{"formula": "Al5As3Te3", "sg": "#25", "xc": "ML-r2SCAN", "maximum clamped-film piezoelectric constant e_31,f [C m⁻²]": 0.109}